Calculated results with some random noise added

approximate HSE06 gives Ti on the Hf site in HfO2 (Pca21) (remark: the host may rearrange around Ti_Hf(+2)) a ε(+2/+1) above the valence band maximum of 0.37 eV.